| Crystal | Space group | Functional | Remark | Result |
|---|---|---|---|---|
| La(SO₄)Cl | P2₁/c | ML-DD-RSH-CAM | - | estimated band gap 8.5 eV |
| F-43m BN(100) on R-3c Al2O3(0001) | - | ML-r²SCAN+rVV10 | this method failed a lab check | work of separation 2.5 J/m² |